Learned estimates of DFT results:

1. La₄Y₂NiTe₂ (space group I4/mmm): ML-optB86b-vdW volume 30 Å³ per atom